Predictions of a model fitted to DFT (not simulated directly)

1. RuAl(110) on a NiSi(011) substrate: ML-r2SCAN+rVV10 (remark: this method failed a lab check) interfacial cleavage energy 3.64 J m⁻²
2. film of body-centered cubic Li(100) on cubic SrTiO₃(100), lattice match 2: ML-r2SCAN+rVV10 (remark: this method failed a lab check) work of separation (WoS) 2.22 J m⁻²
3. La₂O₃-Ta₂O₅-HfO₂-Al₂O₃ glass (34.7 mol% HfO₂, 19.8 mol% Ta₂O₅ and 8.3 mol% Al₂O₃, balance La₂O₃): ML-r2SCAN+rVV10 (remark: a learned potential made the glass) mass density 7.15 g/cm^3
4. PbSc4S3 [I4/mmm]: ML-r2SCAN+rVV10 (remark: without LO-TO splitting) highest optical phonon frequency at Γ 323 cm⁻¹
5. β-Sc₂O₃/β-AlGaO₃ heterojunction, coherently strained to (010)-oriented β-Al₀.₂₅In₀.₂₅Ga₁.₅O₃: an ML model of a dielectric-dependent hybrid + spin-orbit coupling (remark: this method failed a lab check) barrier height for electrons going from the first layer to the second layer -0.26 eV
6. sodium bismuth oxide (Na₃Bi₂O₆) [P2, monoclinic], (101) slab: ML-r2SCAN surface energy γ 0.52 J m⁻²
7. Nb in Ru at 650 K: ML-r2SCAN grain-boundary segregation free energy ΔG_seg -0.32 eV
8. La₂O₃-doped SiO₂ glass (16.3 mol% La₂O₃): ML-HSE06 (remark: a learned potential made the glass) predicted gap with tail states 5.81 eV
9. lutetium yttrium arsenide (LuYAs₂) [I4₁/amd, tetragonal], (100) slab: ML-r2SCAN surface energy γ 0.74 J m⁻²
10. RaZnSnCl6 [C2/m]: ML-r2SCAN+rVV10 CBM effective mass 1.00 m_e
11. MgAlAsS [R3m, rhombohedral]: ML-r2SCAN+rVV10 average lattice thermal conductivity κ_L at 300 K without isotope scattering (Boltzmann transport equation, r2SCAN) 34 W/m-K
12. amorphous Mg55Sb45 oxynitride with 39% N: ML-HSE06 (remark: a learned potential made the glass) predicted gap with tail states 2.84 eV